amorphous SiO₂/HfO₂ stack with a layer of titanium oxide by ML-r2SCAN (remark: a learned potential made the glass; this method failed a lab check; the HfO2 is largely crystalline) => threshold shift -0.090 V